Task: estimate the ML-r2SCAN result for Ga₂Ca₄O₁₃ (C2/m, #12).
Answer: static dielectric constant κ 11

Task: estimate the ML-r2SCAN result for Zr₃Al₂SiN (Fd3̄m, #227).
Answer: formation energy from the elements -1.0 eV/atom